Neural-network predictions for materials that may not exist.

[an ML model of a learned potential] a-Y0.51Si0.28La0.21O1.34N0.2: density ρ = 4.86 g/cm3
[an ML model of a learned potential] a-TiO2–SiO2–MgO (40 mol% TiO2, 33 mol% SiO2, 27 mol% MgO): density ρ = 3.24 g/cm3
[an ML model of a learned potential] a-La2O3–SiO2–SrO (24.2 mol% La2O3, 44.7 mol% SiO2, 31.1 mol% SrO): density ρ = 4.66 g/cm3
[an ML model of a learned potential] a-Si16As13Te57Se14 (at.%): density ρ = 4.67 g/cm3
[an ML model of a learned potential] amorphous La41Si31Ta28 oxynitride with 40% N: density ρ = 6.07 g/cm3
[an ML model of a learned potential] amorphous Mg52Al31Si17 oxide: density ρ = 2.81 g/cm3
[an ML model of a learned potential] a-As9Se82S9 (at.%): density ρ = 3.93 g/cm3
[an ML model of a learned potential] amorphous La36Si35Sr29 oxide: density ρ = 4.62 g/cm3
[an ML model of a learned potential] a-Ge35Si31Te29Se5 (at.%): density ρ = 4.50 g/cm3
[an ML model of a learned potential] a-Ga81Ge5Si11Te3 (at.%): density ρ = 4.68 g/cm3
[an ML model of a learned potential] amorphous Sb14Si86: density ρ = 4.04 g/cm3
[an ML model of a learned potential] amorphous Si22Te78: density ρ = 4.74 g/cm3
[an ML model of a learned potential] a-Si21Se57S22 (at.%): density ρ = 2.93 g/cm3
[an ML model of a learned potential] a-SrO–SiO2–Sc2O3 (41.7 mol% SrO, 39.3 mol% SiO2, 19 mol% Sc2O3): density ρ = 3.65 g/cm3
[an ML model of a learned potential] a-Al2O3–TiO2–La2O3 (29.5 mol% Al2O3, 48.5 mol% TiO2, 22 mol% La2O3): density ρ = 4.57 g/cm3
[an ML model of a learned potential] a-Si0.76Sc0.24O1.19N0.46: density ρ = 2.79 g/cm3